Q: What does ML-HSE06 give for HgP2 (P4_12_12)?
A: The estimated energy band gap is 1.70 eV.

Q: What does ML-HSE06 give for BaPuCl6 (R-3)?
A: The estimated energy band gap is 2.72 eV.

Q: What does ML-HSE06 give for AgTeWO6 (I4/mmm)?
A: The estimated energy band gap is 0.00 eV.

Q: What does ML-HSE06 give for MoO2F (P4/mmm)?
A: The estimated energy band gap is 0.00 eV.

Task: estimate the ML-HSE06 result for BeCuNi3O5 (P21).
Answer: estimated energy band gap 2.87 eV

Q: What does ML-HSE06 give for MnGeF8 (Cmc21)?
A: The estimated energy band gap is 3.58 eV.

Task: estimate the ML-HSE06 result for HfCu6Ga4Al2 (Immm).
Answer: estimated energy band gap 0.00 eV

Task: estimate the ML-HSE06 result for K2NaInBr6 (Fm-3m).
Answer: estimated energy band gap 3.35 eV